Estimates for ideal, clean interfaces

ScGe(001) (Cmcm) on top of Pt₂Si(101) (I4/mmm); ML-r2SCAN+rVV10; work of separation: 2.7 J/m²
CsCl(110) (Pm3̄m) on top of Rb₂O(110) (Fm3̄m); ML-r2SCAN+rVV10; work of separation: 0.39 J/m²